Estimated by a model fitted to DFT

When the nearest-neighbour pair of the Ba-on-Hf substitution and Fe at an interstitial site in monoclinic HfO2 is calculated with ML-HSE06 (remark: shallow levels aren't counted), the thermodynamic charge transition level (0/-1) from the valence band is 2.95 eV.
When Hf replacing a Zr atom next to interstitial Ni in monoclinic ZrO2 is calculated with ML-predicted HSE06 (remark: shallow levels aren't counted), the ε(0/-1) referenced to the valence band edge is 4.98 eV.
When Lu on the Al sublattice next to Se occupying one N site in 2H-AlN is calculated with ML-HSE06 (remark: shallow levels aren't counted), the transition level for +1/0 relative to the VBM is 4.98 eV.
When the P_Al-Zr_Al pair in alpha-Al2O3 is calculated with ML-HSE06 (remark: shallow levels aren't counted), the thermodynamic -1/-2 level above the valence band is 6.67 eV.
When a nearest-neighbor pair of a lithium interstitial and titanium in place of one silicon atom in 4H-SiC (P63mc) is calculated with estimated HSE06 (remark: shallow levels aren't counted), the +1/0 level relative to the VBM is 2.36 eV.